Note: every value here is a machine-learned estimate of the named method's result; none was calculated or measured. Some random noise has been added.

The neutral-pair binding energy obtained with surrogate HSE06 for a vacant O site and F on the O sublattice side by side in HfSiO4 is 1.0 eV.
The minimum segregation energy (interface minus semiconductor interior, at the most favourable site) obtained with surrogate r2SCAN for an interstitial Sc atom at an interface site in the NiZn/Si(001) stack (remark: an idealized interface) is about -2.5 eV.
The value we adopt for the surrogate HSE06 defect-pair binding energy of the nearest-neighbour pair of Nb at an interstitial site and one In atom in place of a host Al atom in θ-Al2O3 (remark: all defects neutral) is about 1.3 eV.
The pair dissociation energy (energy needed to split the neutral pair into isolated neutral defects) for an extra Ru atom between lattice sites and P substituting for O side by side in Si2N2O (Cmc21), according to surrogate HSE06, is 4.76 eV.
In surrogate r2SCAN, the interfacial dopant segregation energy associated with one Mn atom in an interstitial position at the buried interface of amorphous ScTaO4-covered Si(001) (remark: an idealized interface; a learned potential made the glass) is about 0.2 eV.
According to surrogate HSE06, the neutral binding energy (referenced to the two isolated neutral defects, positive if pairing is favoured) for interstitial F and one O atom in place of a host Si atom in adjacent positions in the SiGe lattice equals 2.0 eV.
Next is an overlayer of Ni(111) on ZrO2(001) (baddeleyite structure) with an amount of H equivalent to 0.47 ML at the buried interface (remark: this method failed a lab check: a work of adhesion's change between two substrates), where surrogate r2SCAN+rVV10 puts the work of adhesion (energy per area to part the interface into relaxed surfaces, leaving the impurity where the energy is lower) at 0.9 J/m².
With the surrogate HSE06 functional, the pair binding strength (energy by which the neutral pair lies below its separate neutral constituents) for Pt at an interstitial site in the first coordination shell of interstitial Zn in zinc-blende CdTe works out to 1.5 eV.
We report the surrogate HSE06 neutral-interstitial binding energy for Si containing the B interstitial attached to a single BeV defect as 6.0 eV.
Here the segregation energy (final minus initial energy as the dopant leaves the semiconductor interior for the best interface site) for the F_i defect at the interface of NbSi2 on SiGe(110) (remark: an idealized interface) is given by surrogate r2SCAN as -1.1 eV.
Using surrogate HSE06, we find that the pair binding energy (energy of the isolated neutral defects minus that of the neutral pair) for substitutional Se on the O site adjacent to a vacancy left by a missing Ce atom in fluorite CeO2 is 3.20 eV.
For reference, the surrogate HSE06 trap binding energy (last interstitial only, all species neutral, positive if trapped) for the Pt interstitial added to the vacancy-centred Ga4V cluster in silicon is 3.0 eV.
